# Values estimated by a neural network for real and hypothetical materials (not first-principles results)

formula & space group & system & functional & result \\
\hline
ScW$_{2}$Mn$_{9}$ & R-3m & (01-18) face & an ML model of the study of adsorption in HSE06 (starting from r2SCAN+rVV10's structures) & ΔE$_{ads}$(COOH) at the HSE06 level -2.36 eV \\
Sc$_{3}$NO$_{3}$ & Pnma & - & ML-DFT-r2SCAN & static dielectric constant 25.0 \\